Neural-network predictions for materials that may not exist.

| formula | space group | system | method | remark | result |
|---|---|---|---|---|---|
| PbFeO2Br | Cc | - | ML-r2SCAN | - | effective mass of a hole (m*h) 2.25 m0 |
| BiRu on amorphous Al2O3 with 2 O/nm² between them | - | - | ML-r2SCAN | a learned potential made the glass | unrelaxed W_sep 0.91 J m⁻² |
| non-crystalline As21Te66Ga13 | - | - | an ML model of a learned potential | - | mass per unit volume 5.40 g/cm3 |
| CaNiCr2O8 | No. 148 | at 300 kelvin | ML-r2SCAN+U | - | isotopically pure lattice thermal conductivity 2.15 W/m-K |
| cubic BaSe (100)/cubic InSb (100) heterointerface | - | - | ML-r2SCAN+rVV10 with HSE06 band edges | - | valence band discontinuity ΔEv (positive if higher in BaSe) -1.83 eV |
| film of fcc Ag (111) on rhombohedral ScBO3 (10-14) | - | - | ML-r2SCAN+rVV10 | this method failed a lab check | work of interfacial separation 0.61 J m⁻² |
| amorphous Si43La23Al19Ti15 oxide | - | - | ML-r2SCAN with HSE06's shift | a learned potential made the glass; this method failed a lab check | estimated Tauc band gap 4.66 eV |
| Cs3Al2Br9 (211) surface | No. 124 | from the bulk band edges | ML-HSE06 | - | ionization potential (IP) 7.23 eV |
| film of AgTi on a-Al2O3, interfacial oxygen 4.5 nm⁻² | - | - | ML-r2SCAN | a learned potential made the glass | unrelaxed W_sep 2.53 J m⁻² |
| junction between In0.25Ga0.75As0.1875P0.8125 and HgZnS (25% Hg), pseudomorphic on GaAs(001) | - | - | ML-HSE06 with spin–orbit coupling | this method failed a lab check | valence band discontinuity ΔEv (positive if higher in In0.25Ga0.75As0.1875P0.8125) 0.77 eV |
| Zn2SeS | No. 31 | at 300 kelvin | ML-r2SCAN+rVV10 | - | isotopically pure lattice thermal conductivity 18.6 W/m-K |
| fcc Al | - | calcium dissolved at low concentration | ML-r2SCAN | - | dissolution energy from the elemental solute 0.26 eV |
| Mg2Sc6Ga12Ni4Ru3 | Amm2 | - | ML-r2SCAN | - | incompressibility 115 GPa |
| TaNi2Ga on AlSb(001) | - | - | ML-r2SCAN | - | interfacial energy γ 0.79 J m⁻² |
| non-crystalline 84WO3–16BaO (mol%) | - | - | ML-r2SCAN+rVV10 | a learned potential made the glass | tensile modulus 34.4 GPa |
| Rb3TbPr2Sb6O21 | No. 8 | - | ML-r2SCAN | 4f levels left out | estimated energy band gap 2.50 eV |
| V18Te40IrW | No. 156 | - | ML-HSE06 | - | estimated energy band gap 0.00 eV |
| Os (0001)/TiO2 (110) (brookite type) interface | - | - | ML-r2SCAN+rVV10 with HSE06 band edges | - | Schottky barrier Φn 0.59 eV |
| MgGa4S7 | Pmn21 | - | ML-r2SCAN+rVV10 | - | κL (avg., isotopically pure, 300 K, r2SCAN-BTE) 4.5 W/m-K |
| Ba5Co3F19 | No. 87 | - | ML-HSE06 | - | estimated energy band gap 3.85 eV |
| non-crystalline 72.4Ga2O3–27.6HfO2 (mol%) | - | - | ML-r2SCAN+rVV10 | a learned potential made the glass | energy of formation ΔEf -2.32 eV per atom |
| cubic Rb2O (110)/orthorhombic In4Te3 (010) heterointerface | - | - | ML-r2SCAN+rVV10 with HSE06 band edges | - | valence band discontinuity ΔEv (positive if higher in Rb2O) -0.94 eV |
| amorphous As25Si13S62 | - | - | ML-r2SCAN+D3 | a learned potential made the glass | estimated band gap Eg excluding band-tail states 2.41 eV |
| H32C28N4O5 (11-1) surface | No. 1 | from the bulk band edges | ML-r2SCAN | - | ionization potential (IP) 5.40 eV |
| Zr2NbB2Pd5 | No. 166 | - | ML-r2SCAN | - | bare plasma frequency ωpl 3.50 eV |
| non-crystalline 72ZrO2–23SiO2–5HfO2 (mol%) | - | - | ML-r2SCAN+rVV10 | a learned potential made the glass | tensile modulus 120 GPa |
| Cu3In2(PO4)4 | No. 14 | - | ML-r2SCAN | - | estimated energy band gap 1.49 eV |
| Sc4Sr3Al | P4/mmm | (104) surface | ML-r2SCAN | - | specific surface energy 0.67 J m⁻² |
| DyFe2Al2B | P4/mmm | - | ML-r2SCAN | - | incompressibility 117 GPa |
| Sc3RuC4 on AlAs(001) | - | - | ML-r2SCAN | - | interfacial energy γ 0.00 J m⁻² |
| Cu8PuIn7Se8S8 (100) surface | No. 5 | - | ML-r2SCAN | - | specific surface energy 0.48 J m⁻² |
| SrPd2Fe (101) surface | No. 62 | - | ML-r2SCAN+rVV10 | - | E_vac − EF 2.56 eV |